Wherever a method is named below, the value is a machine-learned estimate of what it would give, not a calculation or measurement. Some random noise has been added.

For interstitial Al at the boundary between Ge(001) and a film of Lu5Si3 (remark: an idealized interface), estimated r2SCAN gives the best-site segregation energy (interface minus semiconductor interior) as -2.61 eV.
For the segregation energy (energy change on moving the dopant from inside the semiconductor to its most stable interface site) for interstitial Mo where Ti5Sn3 (relaxed from COD 1541129) meets Si(111) (remark: an idealized interface), the estimated r2SCAN value is about -3.50 eV.
In this work, the segregation energy for an interface between PdGa (relaxed from COD 8103055) and Si(111) containing the Nb interstitial (remark: an idealized interface) at the estimated r2SCAN level is -1.83 eV.
For interstitial Cr at the Si(111) face beneath a layer of In (remark: an idealized interface), the interfacial dopant segregation energy expected from estimated r2SCAN is -0.3 eV.
The estimated r2SCAN number for the dopant segregation energy of Bi on the Si sublattice in the interfacial region of amorphous Y0.8Ta0.2O1.7/SiGe3(001) (remark: an idealized interface; a learned potential made the glass) is -0.59 eV.
Estimated dopant segregation energy for the Sb-on-Si substitution at the boundary between Si(110) and a film of IrSi (remark: an idealized interface) (estimated r2SCAN): about -0.74 eV.
Density functional theory with estimated r2SCAN puts the dopant segregation energy for Al at an interstitial site where ScPd3 (relaxed from COD 1523568) meets Si(111) (remark: an idealized interface) at -3.94 eV.
We report the estimated r2SCAN interfacial segregation energy for Re (hcp) on SiGe(110) with Hf at an interstitial site at the interface (remark: an idealized interface) as -2.58 eV.
The segregation energy (negative when the best interface site is more stable than a site inside the semiconductor) that estimated r2SCAN assigns to Sb at a site normally held by Ge in the interfacial region of amorphous Ga2O3/Ge(001) (remark: an idealized interface; a learned potential made the glass) is about -0.4 eV.
